Machine-learning estimates, not calculations

wurtzite GaN, copper on the gallium site neighboring oxygen in an interstitial position
functional: surrogate HSE06
remark: shallow levels aren't counted
donor ionization energy (+1/0): 2.97 eV

sapphire (Al2O3), magnesium on the aluminum site neighboring iron in an interstitial position
functional: ML-HSE06
remark: shallow levels aren't counted
(0/-1) acceptor level below the conduction band: 2.62 eV

4H-SiC (P63mc, no. 186), bismuth on the silicon site neighboring fluorine in an interstitial position
functional: estimated HSE06
remark: shallow levels aren't counted
(+2/0) transition level below the conduction band: 2.77 eV